# Learned estimates of DFT results (not calculations)

orthorhombic SnZrY2O7 in Imma, #74 by ML-r2SCAN+SOC => r²SCAN energy gap with spin-orbit interaction 3.91 eV
KAg2YCl6 in R-3 by ML-r2SCAN+rVV10 shifted to the HSE06 gap => theoretical maximum power conversion efficiency of a 0.5 μm thick solar cell from direct absorption 0.0 %